These calculated values have been blurred a little, so none is exact

* Hf0.5Zr0.5O2 in hafnia's polar orthorhombic form, with Hf and Zr in alternate (001) planes, W_Hf-V_Hf pair: approximate HSE06 (remark: W_Hf–v_Hf can rearrange into a lower defect; v_Hf(0) can rearrange into a lower defect; the host may rearrange around v_Hf(0); v_Hf can rearrange into a lower defect; a level of W_Hf–v_Hf may be missing) neutral binding energy 4.09 eV
* monoclinic HfO2, Ba atom occupying a Hf site paired with N at an O site: approximate HSE06 (remark: the host may rearrange around Ba_Hf–N_O(+3); the host may rearrange around Ba_Hf(0); the host may rearrange around N_O(+3)) binding energy associated with Ba_Hf(0) + N_O(+3) → Ba_Hf–N_O(+3) 2.96 eV
* bixbyite In2O3, Zn-on-In substitution directly beside interstitial H: approximate HSE06 (remark: the host may rearrange around Zn_In(+1)) binding energy with the Fermi level at the host's own trapped hole's level -0.24 eV
* rutile GeO2 (space group P42/mnm), one H atom in an interstitial position adjacent to Ga substituting for Ge: approximate HSE06 binding energy for E_F pinned at mid-gap 0.22 eV